Machine-learning estimates, not calculations

* wurtzite AlN (P63mc), Ga on Al's site next to interstitial K: estimated HSE06 (remark: shallow levels aren't counted) position of the +1/-1 level above the VBM 5.2 eV
* m-HfO2, Na substituting for Hf paired with F occupying one O site at nearest-neighbour distance: ML-estimated HSE06 (remark: shallow levels aren't counted) position of the +2/+1 level above the VBM 0.29 eV
* α-quartz SiO2, F atom occupying an O site next to a Li_i interstitial: ML-predicted HSE06 (remark: shallow levels aren't counted) +2/0 thermodynamic level (from VBM) 3.75 eV
* bixbyite In2O3, complex of Zn in place of one In atom and a Be interstitial: ML-estimated HSE06 (remark: shallow levels aren't counted) transition level above valence band (+2/+1) 0.04 eV